Output of a DFT surrogate for materials that may not exist:

Calculations on Ra2TeO5 (C2/c) with ML-DFT-r2SCAN yield a mean electron mass of 0.43 electron masses.
With ML-DFT-r2SCAN, we obtain for La2Ni4GeAs3 (P-4m2) an energy of formation of -0.87 eV per atom.